Machine-learning estimates, not calculations

At the estimated r²SCAN+rVV10 level, a cubic Cu(110)/rhombohedral Bi(01$\bar{1}$2) stack shows an ideal work of separation of 1.72 J m-2.
According to estimated r²SCAN+rVV10, an orthorhombic Cu$_3$Sn(100)/hexagonal Pd$_2$Si(11$\bar{2}$1) stack has an ideal work of separation of 2.67 J m-2.
At the estimated r²SCAN+rVV10 level, I4/mmm Na4OI2(001) on Fm-3m MgS(100) shows an ideal work of separation of 0.24 J m-2.
According to estimated r²SCAN+rVV10, a cubic BP(110)/orthorhombic BaZnF$_4$(110) stack has an ideal work of separation of 0.94 J m-2.
At the estimated r²SCAN+rVV10 level, Fm-3m ScAs(100) on I41/a BaWO4(001) (remark: this method failed a lab check: work of separation) shows an ideal work of separation of 1.16 J m-2.
At the estimated r²SCAN+rVV10 level, a cubic LaRu$_2$(100)/orthorhombic Ca$_2$GeO$_4$(010) stack (remark: this method failed a lab check: work of separation) shows an ideal work of separation of 1.54 J m-2.
At the estimated r²SCAN+rVV10 level, P63/mmc Dy(10-10) on Pm-3m PrHg(111) shows an ideal work of separation of 2.18 J m-2.
At the estimated r²SCAN+rVV10 level, a tetragonal AlGaAs$_2$(001) [zincblende (100)]/cubic ZnSe(100) stack shows an ideal work of separation of 1.78 J m-2.
At the estimated r²SCAN+rVV10 level, a hexagonal HfB$_2$(11$\bar{2}$0)/tetragonal Bi$_2$O$_2$Se(101) stack (remark: this method failed a lab check: work of separation) shows an ideal work of separation of 1.49 J m-2.
According to estimated r²SCAN+rVV10, a hexagonal YSi$_2$(11$\bar{2}$0)/tetragonal YPO$_4$(100) stack (remark: this method failed a lab check: work of separation) has an ideal work of separation of 0.54 J m-2.
At the estimated r²SCAN+rVV10 level, an orthorhombic Cr$_3$C$_2$(101)/cubic Ge(110) stack (remark: this method failed a lab check: work of separation) shows an ideal work of separation of 2.91 J m-2.
At the estimated r²SCAN+rVV10 level, a hexagonal Na$_3$P(0001)/cubic YN(100) stack shows an ideal work of separation of 0.47 J m-2.
At the estimated r²SCAN+rVV10 level, a hexagonal Re(0001)/W(111) (Pm$\bar{3}$n) stack shows an ideal work of separation of 5.73 J m-2.
According to estimated r²SCAN+rVV10, a cubic YAg(110)/tetragonal HfO$_2$(001) stack (remark: this method failed a lab check: work of separation) has an ideal work of separation of 1.87 J m-2.
According to estimated r²SCAN+rVV10, I41/amd Mo2N(100) on P4mm PbTiO3(100) (remark: this method failed a lab check: work of separation) has an ideal work of separation of 2.89 J m-2.
At the estimated r²SCAN+rVV10 level, a cubic SrMg(111)/cubic Ag(111) stack shows an ideal work of separation of 1.74 J m-2.